According to ML-r2SCAN+rVV10 with HSE06 band edges, P4/nmm WO3(001) on P-4m2 InGaP2(100) [zincblende (110)] has a valence band step from InGaP2 to WO3 of -2.2 eV.